Estimates for ideal, clean interfaces

the P4_2/mnm MoO2(100)/Pnma BiCuS2(001) interface was studied in ML-r2SCAN+rVV10 (remark: this method failed a lab check: work of separation), where its W_sep equals 0.34 J/m2.

Within ML-r2SCAN+rVV10, I4/mmm MoSi2(101) on P212121 BeO2H2(011) (remark: this method failed a lab check: work of separation) is found to have a W_sep of 0.71 J/m2.